Surrogate-model predictions

FeCo(110)/Cu(100) junction by estimated r2SCAN+rVV10 => work per unit area to separate the interface into two free surfaces 3.51 J/m²
YSi(001)/cubic ZnS(100) junction by estimated r2SCAN+rVV10 (remark: this method failed a lab check: work of separation) => work per unit area to separate the interface into two free surfaces 1.54 J/m²